hexagonal Ca6AuIn2 (space group P-62m) was studied in ML-r²SCAN, where its unscreened plasma energy of free electrons equals 2.6 eV.

Within ML-r²SCAN, orthorhombic TaSnBi (space group Fddd) is found to have an interband ε2 (1 eV) of 32.

Within ML-r²SCAN, a (2 0 -1)-oriented surface of monoclinic Ga4GeO8 (space group C2/m) is found to have an estimated gap at face of 2.2 eV.

tetragonal Sr2Pt3AuAl4 (space group P-4m2) was studied in ML-r²SCAN, where its permittivity at 633 nm (ε2) equals 14.

Within ML-r2SCAN+rVV10 shifted to the HSE06 gap, triclinic ordered Rb2Sn0.5Ge0.5Se3 (space group P1) is found to have a birefringence at long wavelengths of 0.14.

Within ML-HSE06, trigonal NiZnO2 (space group P3m1) is found to have a refractive index of 2.1.

The (001) surface of AlVO4 (space group C2/m) was studied in ML-r²SCAN, where its filled surface states above valence top equals 0.19 eV.

Within ML-r²SCAN, Ca2NiSb (space group P21/m) is found to have a universal anisotropy index of 0.7.

rhombohedral HfPo3S8 (space group R-3m) (at a temperature of 300 K) was studied in ML-r2SCAN+rVV10, where its frequency below which heat is carried (50%) equals 31 cm-1.

Within ML-r2SCAN+rVV10, SiBiAs (space group Pc) is found to have a colour CIELAB (L*) of 69.

Within ML-r²SCAN, trigonal Ca5HgTa24O66 (space group P321) is found to have a density of 8.4 g/cm³.

Within ML-r²SCAN, monoclinic SrSc2In2Pb (space group Pm) is found to have an elastic constant (C66) of 37 GPa.